CoN₃V₂ (P3)
functional: ML-r2SCAN meta-GGA
magnetisation: 0.050 T

Al₅Ca₄Rh₂ (P2/m)
functional: ML-r2SCAN meta-GGA
interband ε2 (1.5 eV): 18.3

LiS₂Tb (R3m)
functional: ML-r2SCAN meta-GGA
total infrared intensity: 2089 km/mol

KO₆Pt₃Rh (R3̄c)
functional: ML-r2SCAN meta-GGA
electron mass (in the ab plane): 4.2 m_e

MnAlTe4 (P2/m)
functional: ML-r2SCAN meta-GGA
reflectance (650 nm): 37.7 %

amorphous Si64N36 at 2.971 g/cm³
functional: ML-r2SCAN with HSE06's shift
remark: a learned potential made the glass; this method failed a lab check
refractive index at 633 nm: 3.20

BaCuO₅Te (Cmmm)
functional: ML-r2SCAN shifted to the HSE06 gap
refractive index at long wavelengths: 1.96

Ga₂HgTe₄ (P4̄2m)
functional: ML-r2SCAN shifted to the HSE06 gap + SOC
birefringence at 589 nm: 0.150